Machine-learning estimates, not calculations

We ran ML-predicted DFT-HSE06 on Bi<sub>i</sub> migration in tetragonal ZrO<sub>2</sub> (q=+3) and found that its migration barrier is 1.82 eV.
We ran ML-predicted DFT-HSE06 on As on N's site next to Sc on Al's site in wurtzite AlN in P63mc and found that its pair binding energy for As<sub>N</sub> (q = +3) + Sc<sub>Al</sub> (q = 0) + h⁺ ⇌ (As<sub>N</sub>-Sc<sub>Al</sub>) (q = +4) (> 0 is attractive) is 0.66 eV.
We ran estimated DFT-HSE06 on a defect pair of interstitial C and vanadium incorporated on the C sublattice in 4H-SiC in #186 and found that its pair binding energy for vanadium<sub>C</sub> (q = 0) + C<sub>i</sub> (q = -1) ⇌ (vanadium<sub>C</sub>-C<sub>i</sub>) (q = -1) (> 0 is attractive) is 2.26 eV.
We ran ML-predicted DFT-HSE06 on the F–Be complex (F<sub>i</sub>–Be<sub>i</sub>) in monoclinic HfO<sub>2</sub> and found that its pair binding energy for Be<sub>i</sub> (q = +2) + F<sub>i</sub> (q = -1) ⇌ (Be<sub>i</sub>-F<sub>i</sub>) (q = +1) (> 0 is attractive) is 0.99 eV.
We ran ML-estimated DFT-HSE06 on interstitial Cr next to interstitial Fe in wurtzite GaN in P63mc (remark: shallow levels aren't counted) and found that its charge-state transition level (2+/+) referenced to the VBM is 2.13 eV.
When the Ge–Ba complex (Ge<sub>Al</sub>–Ba<sub>Al</sub>) in alpha-Al<sub>2</sub>O<sub>3</sub> in #167 is calculated with ML-DFT-HSE06, the pair binding energy for Ba<sub>Al</sub> (q = -1) + Ge<sub>Al</sub> (q = -1) ⇌ (Ba<sub>Al</sub>-Ge<sub>Al</sub>) (q = -2) (> 0 is attractive) is -0.06 eV.
When a defect pair of an interstitial vanadium atom and Ag incorporated on the Si sublattice in α-quartz SiO<sub>2</sub> is calculated with ML-DFT-HSE06 (remark: shallow levels aren't counted), the charge-state transition level (-/2-) referenced to the VBM is 4.89 eV.
We ran surrogate DFT-HSE06 on a K-for-Zn substitution complexed with a Ta-for-In substitution in InGaZnO4 (indium gallium zinc oxide) in P2/m, No. 10 (alloy in an ordered configuration) and found that its pair binding energy for K<sub>Zn</sub> (q = -1) + Ta<sub>In</sub> (q = +2) ⇌ (K<sub>Zn</sub>-Ta<sub>In</sub>) (q = +1) (> 0 is attractive) is 0.73 eV.
When the Be–F complex (Be<sub>i</sub>–F<sub>Ge</sub>) in zinc-blende Si<sub>0.5</sub>Ge<sub>0.5</sub> in #216 (chemically ordered alloy) is calculated with surrogate DFT-HSE06 (remark: shallow levels aren't counted), the charge-state transition level (0/-) referenced to the VBM is 0.81 eV.
We ran ML-estimated DFT-HSE06 on a defect pair of an interstitial vanadium atom and a Bi substitutional in diamond cubic Si and found that its pair binding energy for n-type limit, E<sub>F</sub> = E<sub>c</sub> (> 0 is attractive) is 0.55 eV.
When the O–P complex (O<sub>i</sub>–P<sub>Ti</sub>) in rutile TiO<sub>2</sub> is calculated with ML-DFT-HSE06, the pair binding energy for P<sub>Ti</sub> (q = +1) + O<sub>i</sub> (q = +1) ⇌ (P<sub>Ti</sub>-O<sub>i</sub>) (q = +2) (> 0 is attractive) is 0.33 eV.
When the Si–Ga complex (Si<sub>S</sub>–Ga<sub>Zn</sub>) in cubic ZnS is calculated with estimated DFT-HSE06, the pair binding energy for neutral pair from neutral constituents (> 0 is attractive) is 2.69 eV.
When the Sr–Li complex (Sr<sub>Zn</sub>–Li<sub>Zn</sub>) in zinc-blende ZnSe is calculated with ML-estimated DFT-HSE06, the pair binding energy for Li<sub>Zn</sub> (q = -1) + Sr<sub>Zn</sub> (q = 0) ⇌ (Li<sub>Zn</sub>-Sr<sub>Zn</sub>) (q = -1) (> 0 is attractive) is 0.07 eV.
We ran estimated DFT-HSE06 on the vacancy–Cl complex (v<sub>S</sub>–Cl<sub>S</sub>) in 2H-WS<sub>2</sub> in #194 and found that its pair binding energy for E<sub>F</sub> = E<sub>v</sub> + E<sub>g</sub>/2 (> 0 is attractive) is 0.32 eV.
We ran surrogate DFT-HSE06 on the S–Fe complex (S<sub>N</sub>–Fe<sub>B</sub>) in cubic BN in #216 (remark: shallow levels aren't counted) and found that its charge-state transition level (+/0) referenced to the VBM is 2.8 eV.
When the Fe–vacancy complex (Fe<sub>i</sub>–v<sub>Sn</sub>) in rutile SnO<sub>2</sub> is calculated with surrogate DFT-HSE06, the pair binding energy for neutral pair from neutral constituents (> 0 is attractive) is 5.43 eV.
When the Lu–Ga complex (Lu<sub>Si</sub>–Ga<sub>Si</sub>) in beta-Si<sub>3</sub>N<sub>4</sub> in #176 is calculated with estimated DFT-HSE06, the pair binding energy for neutral pair from neutral constituents (> 0 is attractive) is 0.5 eV.
We ran surrogate DFT-HSE06 on W on Si's site next to interstitial Co in Si2N2O in Cmc21 and found that its pair binding energy for W<sub>Si</sub> (q = -2) + Co<sub>i</sub> (q = -1) ⇌ (W<sub>Si</sub>-Co<sub>i</sub>) (q = -3) (> 0 is attractive) is 0.33 eV.
We ran estimated DFT-HSE06 on the Ni–Ta complex (Ni<sub>i</sub>–Ta<sub>W</sub>) in 2H-WSe<sub>2</sub> (remark: shallow levels aren't counted) and found that its charge-state transition level (0/-) referenced to the VBM is 1.22 eV.
When the Si–Fe complex (Si<sub>O</sub>–Fe<sub>Ga</sub>) in monoclinic Ga<sub>2</sub>O<sub>3</sub> is calculated with surrogate DFT-HSE06, the pair binding energy for n-type limit, E<sub>F</sub> = E<sub>c</sub> (> 0 is attractive) is -0.1 eV.
When the C–Al complex (C<sub>Te</sub>–Al<sub>Zn</sub>) in cubic zinc telluride ZnTe in #216 is calculated with surrogate DFT-HSE06, the pair binding energy for E<sub>F</sub> = E<sub>v</sub> + E<sub>g</sub>/2 (> 0 is attractive) is 1.03 eV.
We ran surrogate DFT-HSE06 on N migration by the interstitial mechanism in LaAlO3 in R-3c (rhombohedral, charge +3) and found that its migration barrier is 1.29 eV.
When the Mg–F complex (Mg<sub>Hf</sub>–F<sub>O</sub>) in hafnon (HfSiO<sub>4</sub>) is calculated with ML-estimated DFT-HSE06, the pair binding energy for neutral pair from neutral constituents (> 0 is attractive) is 6.25 eV.
We ran ML-estimated DFT-HSE06 on the Ti–Lu complex (Ti<sub>Zn</sub>–Lu<sub>Zn</sub>) in wurtzite ZnO and found that its pair binding energy for n-type limit, E<sub>F</sub> = E<sub>c</sub> (> 0 is attractive) is -0.4 eV.